Estimates, from a fitted model

# ML-estimated band gap [eV]; ML-estimated Debye temperature [K]
Ag$_{2}$Cl$_{4}$Hg = 3.1 110
Y7Ge6Se22H = 1.7 220
SnIn$_{2}$GeTe$_{6}$ = 0.68 160
K$_{19}$Hg$_{7}$H$_{19}$C$_{4}$S$_{19}$O$_{4}$ = 2.9 170
SbAs$_{2}$N$_{3}$SCl$_{10}$ = 2.9 150
Sm$_{2}$Al$_{2}$Co$_{3}$Te$_{2}$O$_{7}$ = 1.6 340
Sb$_{0.5}$Tl$_{0.5}$OsGe (P$\bar{6}$2m) = 0.12 250
GaAs$_{0.9}$Sb$_{0.1}$ = 1.1 330
Fe(SCO)$_{2}$ = 2.8 280
NaIn$_{3}$F$_{10}$ = 6.8 310
Li$_{0.02}$Na$_{1.98}$Ta$_{4}$O$_{11}$ = 4.1 400
Ca$_{0.8}$Eu$_{0.2}$TiO$_{3}$ = 2.9 620
Ag$_{10}$Zn$_{4}$Ge$_{4}$S$_{17}$ = 2.4 250
Cs2MoO2N4 = 3.1 180
Li$_{0.04}$Zn$_{0.9}$Ge$_{1.1}$Ga$_{0.96}$N$_{3}$ = 3.1 590
Y2PtS5 = 1.4 290
CaN0.2C1.8 = 2.4 400
Ca2YSbO6 = 4.2 540
KTl(AsSe$_{4}$)$_{2}$ = 1.7 150
AsOs0.3Ru0.7S = 1.1 450
MnO$_{6}$Y$_{2}$Zn = 2.2 480
SrV2SO8 = 2.1 400
B3H2WCl3O7 = 3.6 260
HfS$_{1.8}$Te$_{0.2}$ = 1.1 220
HoS12 = 2.4 190
Ba1.99Sr0.01TiPtO6 = 2.0 380
Sc1.95Fe0.05O3 = 4.5 670
Al0.6B0.4P = 2.2 630
Tm$_{2}$CdMo$_{2}$Se$_{2}$S$_{6}$ = 1.3 260
BaTbAgTe$_{2}$Se = 1.5 190
Cs2RuBr3.8Cl2.2 = 1.5 120
Ag$_{0.99}$Cu$_{0.01}$NaCdSiSe$_{4}$ = 2.1 190